Learned estimates of DFT results for real and hypothetical materials:

With ML-HSE, we obtain for Ba6Sr3Au4C2Se12S6 (space group P1) an electronic dielectric constant of 5.5.
Calculations on Ca₂YPaO₆ (space group R3) with ML-HSE yield an electronic dielectric constant of 3.6.
With ML-r²SCAN, we obtain for AlFO (space group R3̄m) a clamped-ion permittivity ε_∞ computed with the r2SCAN functional of 2.3.
Calculations on C₁₆H₁₀BrNO₂ (space group P1̄) with ML-r²SCAN yield a clamped-ion permittivity ε_∞ computed with the r2SCAN functional of 3.3.
Calculations on ZnScAlTe₄ (space group Pbam) with ML-HSE yield an electronic dielectric constant of 8.
With ML-r²SCAN, we obtain for K₂LiGa₃F₁₂ (space group R3̄m) a clamped-ion permittivity ε_∞ computed with the r2SCAN functional of 2.0.
With ML-HSE, we obtain for CsGePS₄ (space group Pnma) an electronic dielectric constant of 4.2.
Calculations on Sr₂LaScAl₂O₈ (space group P1̄) with ML-r²SCAN yield an electronic dielectric constant of 3.7.
Calculations on Sm₃NSe₃ (space group Pnma) with ML-HSE yield an electronic dielectric constant of 6.8.
Calculations on Na₃Bi(CO₃)₃ (space group P4̄m2) with ML-HSE yield an electronic dielectric constant of 2.8.
Calculations on Li₂Ga₃VW₄O₂₀ (space group I4̄) with ML-HSE06, on the structure from r2SCAN yield an electronic dielectric constant of 4.1.
Calculations on Ag₅AsS₄ (space group Cmc2₁) with ML-r²SCAN yield a clamped-ion permittivity ε_∞ computed with the r2SCAN functional of 9.
With ML-HSE, we obtain for Mg₂AlVN₄ (space group Pmn2₁) an electronic dielectric constant of 5.1.
With ML-r2SCANh, we obtain for CaYAlO₄ (space group I4mm) an electronic dielectric constant of 3.6.
Calculations on Ca₃Si₂Hg₃TeSe₆ (space group P1) with ML-r2SCAN and r2SCAN+rVV10 yield an electronic dielectric constant of 7.3.
With ML-HSE, we obtain for ordered Mg₀.₅Hg₀.₅Te (space group P4̄m2) an electronic dielectric constant of 7.4.
With ML-r²SCAN, we obtain for Dy5Si2BO13 (space group Pm) a clamped-ion permittivity ε_∞ computed with the r2SCAN functional of 3.5.
Calculations on Tl8SnO6 (space group R-3) with ML-r²SCAN yield a clamped-ion permittivity ε_∞ computed with the r2SCAN functional of 8.0.
Calculations on Mg₂HfGeP₄ (space group I4̄) with ML-r²SCAN yield an electronic dielectric constant of 8.
With ML-HSE, we obtain for Lu₂TeO₆ (space group P4₂/mnm) an electronic dielectric constant of 3.7.
With ML-r²SCAN, we obtain for GaHf₂SbO₈ (space group Cm) a clamped-ion permittivity ε_∞ computed with the r2SCAN functional of 4.2.
With ML-HSE06, on the structure from r2SCAN, we obtain for ordered Mg₀.₅Cd₀.₅O (space group R3̄m) an ε_∞ (HSE06) of 3.9.
Calculations on Ga₁₆RhSn₇O₃₂ (space group Cm) with ML-r²SCAN yield a clamped-ion permittivity ε_∞ computed with the r2SCAN functional of 4.2.
With ML-r2SCAN and HSE06, we obtain for CaMgF₅ (space group C2/c) an electronic dielectric constant of 2.2.